# Machine-learning estimates for known or invented materials (not simulated directly)

## (10-10)-oriented Hf2Mg2ZrNiO9 surface in P63
ML-DFT-r2SCAN results
ionization potential: 5.7 eV